Estimates from a network trained on simulations for possibly hypothetical materials.

Within ML-HSE06 on a learned potential's paths, Y$_\text{i}$ migration in Y$_3$BO$_3$N$_2$ in C2/c (ion charge: 2, path: the easiest) is found to have a migration barrier of 1.36 eV.

Aluminum diffusion via vacancies in Zr$_3$AlB$_2$ in P6$_3$/mmc (path: the easiest) was studied in ML-r2SCAN on a learned potential's paths, where its migration barrier equals 0.81 eV.

Al$_\text{i}$ migration in ordered Ga$_{0.5}$Al$_{0.5}$As in P-4m2 (ion charge: 3, path: the easiest) was studied in ML-r2SCAN on a learned potential's paths, where its migration barrier equals 1.00 eV.

Within ML-r2SCAN on a learned potential's paths, Pd hopping between interstitial positions in Pd2TbSi2 in I4/mmm (path: the easiest) is found to have a migration barrier of 0.59 eV.